Machine-learning estimates, not calculations

estimated DFT-HSE06 run on β-Si₃N₄, Cᵢ–Ge_Si (remark: shallow levels aren't counted) finished: trap level E_t − E_v (2+/+) = 1.02 eV
estimated DFT-HSE06 run on alpha-Al₂O₃, Oᵢ–Vac_Al finished: association energy ((Vac_Al–Oᵢ)[0] from Vac_Al[0] + Oᵢ[0], isolated defects minus complex) = 2.57 eV
ML-predicted DFT-HSE06 run on calcium fluoride (CaF₂) (Fm-3m, cubic), Be_Ca–Be_Ca finished: association energy (neutral defects, isolated defects minus complex) = 0.47 eV
ML-estimated DFT-HSE06 run on monoclinic ZrO₂ (P2₁/c, monoclinic), Oᵢ–Nᵢ finished: association energy (neutral defects, isolated defects minus complex) = 1.22 eV